Surrogate-model predictions for possibly hypothetical materials (not simulated directly):

With ML-r²SCAN+rVV10 with HSE06 band edges, we obtain for LiZnN(110) on a Mg3Nb6O11(11-20) substrate a valence-band offset (LiZnN minus Mg3Nb6O11) of -0.82 eV.
With ML-r²SCAN+rVV10 with HSE06 band edges, we obtain for single-layer WSe2 on a TiS2 electrode (remark: this method failed a lab check) an electron injection barrier of 1.91 eV.
Calculations on Ag3Pt3In(201) surface (P4/mbm) with ML-r2SCAN yield a ΔE_ads(H2O) at the r²SCAN level of -0.39 eV.
With ML-r²SCAN with hybrid band edges, we obtain for amorphous Hf0.6Al0.4O1.1N0.47/GaN (remark: a learned potential made the glass; this method failed a lab check) an electron tunneling barrier of 1.40 eV.
With ML-HSE06 + spin-orbit coupling, we obtain for InAlP (56.25% In)/AlGaP (93.75% Al) grown on GaAs(001) (remark: this method failed a lab check) a valence-band offset (In0.5625Al0.4375P minus Al0.9375Ga0.0625P) of 0.14 eV.
With ML-r²SCAN+U, we obtain for Ag3Al(AsO4)2 (R3m) an effective mass of holes of 4.6 mₑ.
With ML-r2SCAN, we obtain for Ta3NbAu (I41/acd) a ΔE_f of -0.07 eV atom⁻¹.
With ML-r2SCAN, we obtain for the (112) surface of Ta2MoN5 (C2/m) a work function of 4.37 eV.
With ML-r²SCAN with HSE06 band edges, we obtain for a vacancy on the O sublattice (VO) in SrB2O4 (Fm-3m) (in the growth regime where the defect forms most readily) (remark: further charges may be stable) an E_form (E_F at midgap) of 1.88 eV.
With ML-r2SCAN, we obtain for a-Si0.69Ta0.31O2.16 (remark: a learned potential made the glass) a per-atom formation energy of -2.93 eV atom⁻¹.
With ML-HSE06, we obtain for InGe2SbSe6 (R3) a predicted band gap E_g of 1.29 eV.
Calculations on the YS3 homobilayer with ML-r²SCAN+rVV10 (remark: this method failed a lab check) yield a separation work of 0.328 J/m^2.